Surrogate-model predictions

Compound	Symmetry	System	Theory	Result
4H-SiC	-	migration of the Re interstitial, q = -1	ML-r2SCAN meta-GGA	migration barrier 2.12 eV
wurtzite GaN	P63mc	C on Ga's site next to Sr on Ga's site	ML-predicted HSE06 hybrid DFT	binding energy (energy cost of separating the pair) for neutral pair from neutral constituents 3.91 eV